Estimates from a network trained on simulations for possibly hypothetical materials (not calculations).

We ran ML-RPBE on AgSb₂Te₄(011̄2) (space group R3̄m) and found that its DFT-RPBE CO adsorption energy is -0.03 eV.
We ran an ML model of the study of adsorption in HSE06 (starting from r2SCAN's structures) on Ir₄Hf₃Ga(110) (space group Im3̄m) and found that its adsorption energy E_ads of H₂O calculated with the HSE06 hybrid functional is -0.80 eV.